# ML estimates for real and hypothetical materials

MnAl2VFeNi4W [P31m] by ML-DFT (r2SCAN) → absorptive part of the interband relative permittivity at 5 eV 9.0
TiHf6Nb5 [Immm] by ML-DFT (r2SCAN) → absorptive part of the interband relative permittivity at 5 eV 12.0
ZrTa2Pd4Sn4 [Pm] by ML-DFT (r2SCAN) → absorptive part of the interband relative permittivity at 5 eV 10.2
CeRhTe [P4/nmm] by ML-DFT (r2SCAN) → absorptive part of the interband relative permittivity at 5 eV 9.0
RuIrAs4 [P2/m] by ML-DFT (r2SCAN) → absorptive part of the interband relative permittivity at 5 eV 16.0
Ti2IrTe6 [C2/m] by ML-r2SCAN+rVV10 → absorptive part of the interband relative permittivity at 5 eV 7.90
Al5Ga2Rh5 [C2/m] by ML-r2SCAN+rVV10 → absorptive part of the interband relative permittivity at 5 eV 9.9
Sr4Ca9VZn24As2Ru [P4mm] by ML-DFT (r2SCAN) → absorptive part of the interband relative permittivity at 5 eV 4.69
SrOs2B2 [I4/mmm] by ML-DFT (r2SCAN) → absorptive part of the interband relative permittivity at 5 eV 7.61
Ti4CuAs3Pd4Se8 [Fddd] by ML-r2SCAN+rVV10 → absorptive part of the interband relative permittivity at 5 eV 7.08
Sc4NbN4 [I4/m] by ML-DFT (r2SCAN) → absorptive part of the interband relative permittivity at 5 eV 5.83
Ag6Sn [R-3m] by ML-DFT (r2SCAN) → absorptive part of the interband relative permittivity at 5 eV 3.67